Estimates for ideal, clean interfaces

{"formula": "cobalt(0001) [P6_3/mmc]/tellurium(10-10) [P3_121] junction", "xc": "ML-r²SCAN+rVV10", "remark": "this method failed a lab check: work of separation", "separation work [J m⁻²]": 2.01}
{"formula": "zirconium monotelluride (11-20) [P-6m2]/osmium diantimonide (010) [Pnnm] junction", "xc": "ML-r²SCAN+rVV10", "remark": "this method failed a lab check: work of separation", "separation work [J m⁻²]": 1.35}
{"formula": "TmTl(110) [Pm-3m]/molybdenum disilicide (001) [I4/mmm] junction", "xc": "ML-r²SCAN+rVV10", "separation work [J m⁻²]": 2.6}
{"formula": "titanium(10-11) [P6_3/mmc]/AlInP2(100) [P-4m2] [zincblende (110)] junction", "xc": "ML-r²SCAN+rVV10", "remark": "this method failed a lab check: work of separation", "separation work [J m⁻²]": 2.85}